Calculated results with some random noise added

approximate HSE06 gives a Ta_Mo substitution beside a Cl_S substitution in molybdenite (MoS2) [P63/mmc] a ε(0/-1) − E_V of 1.87 eV. approximate HSE06 gives a Hf_Zr substitution paired with Mg in place of one Zr atom in monoclinic ZrO2 [P21/c] (remark: the host may rearrange around Hf_Zr–Mg_Zr(+1)) a +1/0 charge-state transition energy above the VBM of 1.2 eV.